Surrogate-model predictions.

ML-r2SCAN+rVV10 run on Ama2 Sr2SnS4(100) on P63/mmc Ru(10-10) (remark: this method failed a lab check) finished: work of separation per unit area = 2.29 J/m2
ML-r2SCAN+rVV10 run on rhombohedral CaCN2(01-12)/cubic SrTl(110) interface, coincidence cell 3 (remark: this method failed a lab check) finished: work of separation per unit area = 0.70 J/m2
ML-r2SCAN+rVV10 run on tetragonal Th2N2Te(101)/monoclinic Y2SiO5(20-1) interface (remark: this method failed a lab check) finished: work of separation per unit area = 1.31 J/m2
ML-r2SCAN+rVV10 run on trigonal CaMg2Bi2(0001)/cubic BaSnO3(100) interface (remark: this method failed a lab check) finished: work of separation per unit area = 1.97 J/m2
ML-r2SCAN+rVV10 run on PbFCl-type LaSF(101)/cubic BaSe(100) interface (remark: this method failed a lab check) finished: work of separation per unit area = 0.65 J/m2
ML-r2SCAN+rVV10 run on Pm-3m HoRh(100) on Fd-3m Bi2Sn2O7(110) (remark: this method failed a lab check) finished: work of separation per unit area = 3.39 J/m2
ML-r2SCAN+rVV10 run on trigonal Ta2C(0001)/hexagonal Li3Sb(0001) interface (remark: this method failed a lab check) finished: work of separation per unit area = 1.60 J/m2
ML-r2SCAN+rVV10 run on rock-salt ErAs(100)/half-Heusler LiZnP(110) interface (remark: this method failed a lab check) finished: work of separation per unit area = 0.80 J/m2
ML-r2SCAN+rVV10 run on cubic PbSe(110)/cubic Ge(110) interface (remark: this method failed a lab check) finished: work of separation per unit area = 1.11 J/m2
ML-r2SCAN+rVV10 run on cubic SrTl(110)/cubic MgS(100) interface (remark: this method failed a lab check) finished: work of separation per unit area = 0.59 J/m2
ML-r2SCAN+rVV10 run on cubic KBr(110)/hexagonal ZnO(10-10) interface (remark: this method failed a lab check) finished: work of separation per unit area = 0.59 J/m2
ML-r2SCAN+rVV10 run on Fm-3m BaSe(100) on Fm-3m BaF2(111) (remark: this method failed a lab check) finished: work of separation per unit area = 0.51 J/m2
ML-r2SCAN+rVV10 run on B2 PrMg(110)/tetragonal CuGaS2(101) interface (remark: this method failed a lab check) finished: work of separation per unit area = 2.04 J/m2
ML-r2SCAN+rVV10 run on hexagonal Hf(0001)/orthorhombic V2MoO8(010) interface (remark: this method failed a lab check) finished: work of separation per unit area = 4.95 J/m2
ML-r2SCAN+rVV10 run on orthorhombic NiGe(001)/monoclinic As2Se3(010) interface (remark: this method failed a lab check) finished: work of separation per unit area = 0.78 J/m2
ML-r2SCAN+rVV10 run on cubic RbBr(100)/cubic SrN2O6(110) interface (remark: this method failed a lab check) finished: work of separation per unit area = 0.24 J/m2